Estimated by a model fitted to DFT

formula, space group, system, theory, remark, result
4H-SiC, P63mc, Ga on C's site next to interstitial Li, estimated HSE06, -, binding energy for Ga_C^{+1} + Li_i^{+1} -> (Ga_C–Li_i)^{+2} (energy released on pairing) 0.24 eV
alpha-quartz GeO2, P3121, Te on O's site next to interstitial N, ML-predicted HSE06, shallow levels aren't counted, (-1/-2) double acceptor level above the valence band 5.06 eV
GaN, -, complex of a Ta atom occupying a Ga lattice site and a Ba atom occupying a Ga lattice site, ML-predicted HSE06, -, binding energy for Ba_Ga^{0} + Ta_Ga^{+2} -> (Ba_Ga–Ta_Ga)^{+2} (energy released on pairing) 0.5 eV
monoclinic ZrO2, P21/c, Hf on Zr's site next to W on Zr's site, ML-estimated HSE06, shallow levels aren't counted, (+2/+1) double donor level above the valence band 2.94 eV
InGaAs2, P-4m2, "Sc migration by the interstitial mechanism, ordered zinc-blende, charge +3", surrogate HSE06, -, migration barrier 1.27 eV
β-Ga2O3, #12, complex of a Ni interstitial defect and a Cl interstitial defect, ML-estimated HSE06, -, binding energy for Cl_i^{+1} + Ni_i^{+2} -> (Cl_i–Ni_i)^{+3} (energy released on pairing) -0.48 eV
C, Fd-3m, "Re migration by the vacancy mechanism, diamond-cubic, on C's site, paired with a vacancy of C, charge +1", ML-r²SCAN, -, migration barrier 9.26 eV
anatase TiO2, -, complex of a P atom occupying a Ti lattice site and an Al atom occupying a Ti lattice site, ML-estimated HSE06, shallow levels aren't counted, (+2/+1) double donor level above the valence band 0.71 eV
Si2N2O, Cmc21, Zn on Si's site next to interstitial Cu, ML-predicted HSE06, -, binding energy for Fermi level in the middle of the gap (energy released on pairing) 2.25 eV
AlN, -, complex of a Ni interstitial defect and a P atom occupying an Al lattice site, surrogate HSE06, -, binding energy for P_Al^{0} + Ni_i^{0} -> (P_Al–Ni_i)^{0} (energy released on pairing) 1.15 eV
zinc-blende Si0.5Ge0.5, -, "complex of a N interstitial defect and a Sn atom occupying a Ge lattice site, modeled as an ordered alloy", estimated HSE06, -, binding energy for Sn_Ge^{0} + N_i^{+1} -> (Sn_Ge–N_i)^{+1} (energy released on pairing) 0.19 eV
bixbyite In2O3, Ia-3, N on O's site next to interstitial Cr, ML-predicted HSE06, shallow levels aren't counted, (+6/+5) transition level above the valence band 0.24 eV
HfZrO4, Pc, "Ge on Zr's site next to Mg on Zr's site, an ordered alloy", ML-predicted HSE06, -, binding energy for Ge_Zr^{0} + Mg_Zr^{-2} -> (Ge_Zr–Mg_Zr)^{-2} (energy released on pairing) 0.25 eV
α-Al2O3, #167, complex of a K interstitial defect and a P atom occupying an O lattice site, ML-predicted HSE06, -, binding energy for P_O^{+4} + K_i^{+1} -> (P_O–K_i)^{+5} (energy released on pairing) -0.88 eV
InP, -, complex of a Cr interstitial defect and a Ga atom occupying a P lattice site, ML-HSE06, -, binding energy for Ga_P^{-2} + Cr_i^{+1} -> (Ga_P–Cr_i)^{-1} (energy released on pairing) 1.1 eV
cubic BAs, F-43m, C on B's site next to N on As's site, surrogate HSE06, -, binding energy for C_B^{0} + N_As^{0} -> (C_B–N_As)^{0} (energy released on pairing) 1.22 eV
alpha-SnO, P4/nmm, Al on Sn's site next to P on O's site, ML-estimated HSE06, shallow levels aren't counted, (+1/0) donor level above the valence band 0.1 eV
rutile SnO2, P42/mnm, Na on Sn's site next to interstitial Cl, ML-HSE06, -, binding energy for Na_Sn^{0} + Cl_i^{+1} -> (Na_Sn–Cl_i)^{+1} (energy released on pairing) 1.98 eV
beta-Si3N4, -, complex of a Si vacancy defect and a Zn atom occupying a Si lattice site, estimated HSE06, shallow levels aren't counted, (-1/-2) double acceptor level above the valence band 1.82 eV
GaAs, -, complex of a Li interstitial defect and an Ag atom occupying a Ga lattice site, ML-predicted HSE06, shallow levels aren't counted, (0/-1) acceptor level above the valence band 0.23 eV
molybdenite (MoS2), #194, complex of a Se atom occupying a S lattice site and a Sc atom occupying a Mo lattice site, ML-estimated HSE06, -, binding energy for Sc_Mo^{-2} + Se_S^{0} -> (Sc_Mo–Se_S)^{-2} (energy released on pairing) -0.02 eV
2H-WS2, #194, complex of a Ti atom occupying a W lattice site and an Ag atom occupying a W lattice site, ML-estimated HSE06, -, binding energy for Ag_W^{0} + Ti_W^{0} -> (Ag_W–Ti_W)^{0} (energy released on pairing) 0.5 eV
ZnGaInO4, #10, "complex of a Zn antisite on the Ga site and a Be atom occupying a Zn lattice site, modeled as an ordered alloy", ML-predicted HSE06, -, binding energy for Be_Zn^{0} + Zn_Ga^{-1} -> (Be_Zn–Zn_Ga)^{-1} (energy released on pairing) 0.07 eV
α-quartz SiO2, P3221, Ag on Si's site next to Cu on Si's site, estimated HSE06, shallow levels aren't counted, (-2/-4) transition level above the valence band 4.38 eV